Task: estimate the ML-DFT (r2SCAN) result for the (0 0 1) face of ordered In0.5Ga0.5AlO3 in #15 (from the bulk band edges).
Answer: ionization potential 7.49 eV

Q: What does ML-r2SCAN+rVV10 give for amorphous Al0.48Ge0.41Sn0.11O1.76 (remark: a learned potential made the glass)?
A: The Young's modulus of elasticity is 113 GPa.

Task: estimate the ML-r2SCAN+rVV10 result for the (10-10) face of K6Rb6TeSe3S8 in #189.
Answer: ionization potential 2.91 eV

Q: What does ML-r2SCAN+rVV10 with HSE06 band edges give for Pnma CaMnO3(010) on P4mm BaTiO3(100), fit 3?
A: The valence-band offset (CaMnO3 minus BaTiO3) is -0.23 eV.

Q: What does ML-HSEsol give for SrPbCu16Be7Si7Se32 in P-42m?
A: The predicted band gap is 0.97 eV.

Q: What does ML-r2SCAN+rVV10 give for the Ni(100)/1L PbI2 junction?
A: The unrelaxed separation energy per unit area is 1.82 J m⁻².

Q: What does ML-r2SCAN with HSE06 band edges give for 4H-SiC(0001) with a CaBi2 overlayer (remark: this method failed a lab check)?
A: The Schottky barrier to the conduction band is 1.33 eV.

Q: What does ML-r2SCAN+rVV10 with HSE06 band edges give for Pna21 BeSiN2(010) on P63/mmc MoSe2(0001)?
A: The valence-band offset (BeSiN2 minus MoSe2) is -2.08 eV.

Q: What does ML-DFT (r2SCAN) give for the interface between Sc3Ir and a-ZrO2 (remark: a learned potential made the glass)?
A: The unrelaxed interfacial separation energy per unit area is 4.16 J m⁻².

Q: What does ML-r2SCAN+rVV10 give for amorphous Ta63B37 oxide (remark: a learned potential made the glass)?
A: The density (d) is 5.92 g/cm3.

Task: estimate the ML-r2SCAN+rVV10 result for Pm-3m ScAl3(111) on a Fm-3m TiC(100) substrate (remark: this method failed a lab check).
Answer: work of separation per unit area 2.40 J m⁻²

Task: estimate the ML-hybrid DFT (HSE06) result for scandium-site tantalum (TaSc) in Th2Sc3Cu5Te5S5 in #14 (remark: further charges may be stable).
Answer: (1+/0) level relative to the valence band maximum 0.56 eV